# ML estimates for real and hypothetical materials

[ML-DFT-r2SCAN] Fe3AlGe in R-3m: resistivity × MFP along the best axis = 26.6 ×10⁻¹⁶ Ω m²
[ML-DFT-r2SCAN] ScAl2 in P63/mmc: vibrational Helmholtz free energy at 600 K = -94 meV per atom
[ML-r2SCAN+rVV10 shifted to the HSE06 gap] Sm3AsS3 in Cm: birefringence (λ = 589 nm) = 0.29
[ML-DFT-r2SCAN] ThCuAsPd in P4/nmm: reflectivity at 450 nm = 47.2 %